Approximate values: calculated results with some random noise added.

In this work, the 3D migration energy barrier Em for F migration by the vacancy mechanism in TiO2 (P42/mnm, rutile, on O's site, paired with a vacancy of O, charge +3) (remark: The guest and the vacancy have formal charges of one sign, so they may repel, and be kept together only by the definition) at the approximate HSE level is 1.40 eV.
We report the approximate r²SCAN migration energy (Em) parallel to [0 1 0] for interstitial In (In(i)) diffusion in Ga2O3 (C2/m, β-phase, q=+3) (remark: In r2SCAN a form with the displaced host atom further from the guest, or the host further rearranged, lies up to 0.2 eV below the lowest compact form) as about 0.60 eV.
The migration energy (Em) parallel to [0 0 1] for interstitial In (In(i)) diffusion in GeO2 (P3121, α-quartz, q=+1) (remark: The lowest form's or the saddle's largest moves, in the smaller cell and then in HSE06, add up to over 0.8 Å, so HSE06's value is less sure), according to approximate r²SCAN, is about 0.24 eV.
Next is interstitial Pd (Pd(i)) diffusion in SiC (F-43m, 3C, q=0), where approximate HSE puts the 3D migration energy barrier Em at about 1.88 eV.
Evaluating the migration energy (Em) parallel to [0 1 0] for Mn migration by the interstitial mechanism in Al2O3 (C2/m, θ-phase, charge 0, unpaired electrons: 3) with approximate r²SCAN gives about 0.41 eV.
With approximate HSE, the migration energy (Em) parallel to [1 1 0] for interstitial F (F(i)) diffusion in SnO2 (P42/mnm, rutile, q=+1) is about 1.72 eV.
Approximate HSE | interstitial Ru (Ru(i)) diffusion in ZrO2 (P21/c, monoclinic, q=+4, unpaired electrons: 2) | migration energy (Em) parallel to [1 0 1] | about 2.56 eV
Question: For interstitial Ni (Ni(i)) diffusion in ZnSe (q=0), what is the 3D migration energy barrier Em in approximate HSE? Answer: 0.31 eV.
If approximate HSE is used for interstitial K (K(i)) diffusion in Al2O3 (C2/m, θ-phase, q=+1), the resulting migration energy (Em) parallel to [0 1 0] is 0.56 eV.
For the 3D migration energy barrier Em of interstitial In (In(i)) diffusion in GaP (q=+1), approximate HSE yields about 1.7 eV.
Going by approximate HSE, the 3D migration energy barrier Em for interstitial Ni (Ni(i)) diffusion in Y3Al5O12 (Ia-3d, garnet, q=+2, unpaired electrons: 2) should be about 0.8 eV.
Checked the approximate r²SCAN 3D migration energy barrier Em for interstitial Ge (Ge(i)) diffusion in ZnSe (q=0) and got about 0.3 eV.
For interstitial H (H(i)) diffusion in CdTe (q=+1), the 3D migration energy barrier Em expected from approximate r²SCAN is about 0.10 eV.
When interstitial Cl (Cl(i)) diffusion in LiTaO3 (R3c, rhombohedral, q=+1) is treated with approximate r²SCAN, the 3D migration energy barrier Em is about 0.84 eV.
In approximate r²SCAN, the 3D migration energy barrier Em associated with interstitial La (La(i)) diffusion in BAs (F-43m, zinc-blende, q=+3) (remark: r2SCAN's barrier changed by -0.31 eV from the smaller supercell to the larger, so it may not be converged in the cell's size; The final single points moved r2SCAN's barrier by +0.19 eV, so it depends on the k-points, or on which electronic state a run finds) is about 2.39 eV.
With the approximate HSE functional, the energy barrier for migration within the (0 0 1) plane for vacancy-assisted diffusion of substitutional Mg on Al sites in Al2O3 (R-3c, corundum, q=-4) (remark: 1 of the search's elastic bands or relaxations gave no result, which could hide a lower path; The guest and the vacancy have formal charges of one sign, so they may repel, and be kept together only by the definition) works out to 2.7 eV.
